Cs2SnTe3 (#12); ML-HSE06; estimated E_gap 1.7 eV
SrCa6O(PO4)4 (R-3m); ML-GW (G0W0 from r²SCAN); estimated E_gap 7.4 eV
Sr15NiSe32 (I4); ML-HSEsol; estimated E_gap 1.4 eV
Zn4Se3S (#160); ML-DD-RSH-CAM with spin-orbit coupling; estimated E_gap 3.0 eV
Cu2PbBiTe3S (#8); ML-HSE06+D3; estimated E_gap 0.0 eV
Co4Ge5 (#116); ML-HSE06; estimated E_gap 0.0 eV
CePb2Zr2O8 (C2/m); ML-HSE06; estimated E_gap 2.8 eV
SrSc3Si4As12 (#225); ML-HSE06; estimated E_gap 0.0 eV
Cr2GeSb4O13 (#166); ML-HSE06; estimated E_gap 2.0 eV
Li16Ba8Si7O28(O2)2 (#121); ML-HSE06; estimated E_gap 4.1 eV
AlGeSiP (#26); ML-DD-RSH-CAM with spin-orbit coupling; estimated E_gap 1.3 eV
Zn2IBrClF (#129); ML-G0W0 with spin-orbit coupling; estimated E_gap 4.7 eV
Ge4Ag6CuN6Rb2O4 (#13); ML-HSE06; estimated E_gap 1.6 eV
MgBi7Ti6O24 (#1); ML-HSE06; estimated E_gap 0.9 eV
SrMgSn (#189); ML-HSE06; estimated E_gap 0.0 eV
Cs3RhF6 (P-1); ML-HSE06; estimated E_gap 4.5 eV
Hf12Zr3TiN7 (#221); ML-HSE06; estimated E_gap 0.0 eV
Pb2Mn2Si4S (P-3m1); ML-HSE06+D3; estimated E_gap 0.0 eV
Bi(TeO3)I (#14); ML-HSE06; estimated E_gap 3.3 eV
Hf16SeS31 (R3m); ML-DD-r²SCANH with spin-orbit coupling; estimated E_gap 1.8 eV
Sm2TlTe (#225); ML-HSE06 (remark: 4f levels left out); estimated E_gap 0.0 eV
SbFrH3F6 (#15); ML-HSE06; estimated E_gap 5.1 eV
BaCaNb2O7 (#71); ML-HSE06; estimated E_gap 3.2 eV
Sr6P2NF (Fm-3m); ML-HSE06; estimated E_gap 0.0 eV